| Crystal | Symmetry | Case | Method | Remark | Result |
|---|---|---|---|---|---|
| K6Sr3Np3Se8S4 | R-3 | - | ML-r2SCAN+rVV10 | - | hole effective mass 11.6 m_e |
| GaBi7Sb9Te11 | No. 62 | - | ML-r2SCAN meta-GGA | - | modulus of elasticity in shear 12.4 GPa |
| tetragonal MgSnAs2 | I-42d | Sm replacing Mg | ML-r2SCAN+rVV10 with HSE06 band edges | further charges may be stable; 4f levels left out | (+1/0) charge transition level above the VBM 1.32 eV |
| Nb4N5/Si(110) contact | - | - | ML-r2SCAN with HSE06 band edges | this method failed a lab check | electron injection barrier 0.49 eV |
| Al | Fm-3m | dilute Cu solute | ML-r2SCAN meta-GGA | - | E_sol relative to the pure solute element -0.09 eV |
| Tl(0001) in contact with YB6(111) (calcium hexaboride structure) | - | - | ML-r2SCAN+rVV10 | this method failed a lab check | W_sep 0.83 J/m^2 |
| HfGa5 | No. 65 | - | ML-r2SCAN meta-GGA | - | modulus of elasticity in shear 27.2 GPa |
| Ca7Ag | No. 69 | - | ML-r2SCAN meta-GGA | - | plasma energy ħω_p 3.63 eV |
| β-Al0.25Ga1.75O3/β-Al0.5In0.5GaO3 on β-Al1.25Ga0.75O3(010) | - | - | an ML model of a dielectric-dependent hybrid with spin–orbit coupling | this method failed a lab check | valence band offset ΔEv (positive if lower in β-Al0.5In0.5GaO3) -0.26 eV |
| ordered CsPuZn0.75Hg0.25Te3 | No. 154 | - | ML-HSE06 hybrid DFT | - | estimated band-gap energy 1.36 eV |
| BAs | No. 216 | point defect S(As) | ML-r2SCAN with HSE06 band edges | further charges may be stable | (+1/0) charge transition level above the VBM 1.65 eV |
| Ba2Ag3In (30-1) | No. 8 | - | ML-r2SCAN meta-GGA | - | r²SCAN adsorption energy of CH3 0.44 eV |